Predictions of a model fitted to DFT:

Nb6GaTa (space group Pm-3) by ML-r2SCAN meta-GGA -> ε2^inter(2 eV) 26.7
AgTl (space group #194) by ML-r2SCAN meta-GGA -> ε2^inter(2 eV) 12.0
ZrNiSi2 (space group P4/nmm) by ML-r2SCAN meta-GGA -> ε2^inter(2 eV) 20.2
Al3Pd4In4 (space group #217) by ML-r2SCAN meta-GGA -> ε2^inter(2 eV) 28.8
Pt3Ge (space group I4/mmm) by ML-r2SCAN meta-GGA -> ε2^inter(2 eV) 33.5
AgMo2Pd (space group #141) by ML-r2SCAN meta-GGA -> ε2^inter(2 eV) 29.4
YCaPt2Zn2 (space group #164) by ML-r2SCAN meta-GGA -> ε2^inter(2 eV) 14.3
Ca8Ga2Mo4N5 (space group #129) by ML-r2SCAN meta-GGA -> ε2^inter(2 eV) 11.7